Estimates for ideal, clean interfaces

TaN (10-11) (P-62m) covered by hexagonal ScB2 (11-20) / ML-estimated r2SCAN+rVV10 / interface separation energy: 3.71 J/m^2
R-3m Bi2Te2S(0001) on P63/m Si3N4(10-10) / ML-estimated r2SCAN+rVV10 / interface separation energy: 0.66 J/m^2
Fe (110) bonded to InTaO4 (010) / ML-estimated r2SCAN+rVV10 (remark: this method failed a lab check: a work of adhesion's change between two substrates) / work of interfacial separation per unit area: 2.04 J/m^2
TaN (10-10) (P-6m2) covered by hexagonal NiAs (10-11) / ML-estimated r2SCAN+rVV10 / interface separation energy: 1.59 J/m^2
CsCl-type TmTl (110) covered by C15 PrMg2 (110) / ML-estimated r2SCAN+rVV10 / interface separation energy: 1.96 J/m^2
M-LiTa3O8 (110) covered by orthorhombic SrSn (010) / ML-estimated r2SCAN+rVV10 (remark: this method failed a lab check: work of separation) / interface separation energy: 0.97 J/m^2
orthorhombic FeP2 (010) covered by α-Ti3AlC2 (0001) / ML-estimated r2SCAN+rVV10 (remark: this method failed a lab check: work of separation) / interface separation energy: 4.2 J/m^2
F-43m GaN(110) on Fm-3m LiBr(110) / ML-estimated r2SCAN+rVV10 / interface separation energy: 0.75 J/m^2
C15 ScNi2 (111) covered by CrB-type NiB (110) / ML-estimated r2SCAN+rVV10 / interface separation energy: 3.89 J/m^2
orthorhombic SrCO3 (100) covered by bcc W (110) / ML-estimated r2SCAN+rVV10 (remark: this method failed a lab check: work of separation) / interface separation energy: 1.02 J/m^2
Fm-3m Ir(111) on Pnnm Zr2Se(100) / ML-estimated r2SCAN+rVV10 / interface separation energy: 3.28 J/m^2
P63/mmc Lu(0001) on I4/mmm In(101) / ML-estimated r2SCAN+rVV10 / interface separation energy: 2.42 J/m^2
Im-3m W(111) on P-3m1 SnSe2(0001) / ML-estimated r2SCAN+rVV10 (remark: this method failed a lab check: work of separation) / interface separation energy: 2.96 J/m^2
tetragonal ZrSiSe (001) covered by cubic YB12 (110) / ML-estimated r2SCAN+rVV10 / interface separation energy: 0.9 J/m^2
anti-ThCr2Si2-type La2BiO2 (101) covered by cubic NiAl (110) / ML-estimated r2SCAN+rVV10 / interface separation energy: 1.57 J/m^2
hexagonal BaAg5 (0001) covered by hexagonal NbN (10-11) / ML-estimated r2SCAN+rVV10 / interface separation energy: 2.33 J/m^2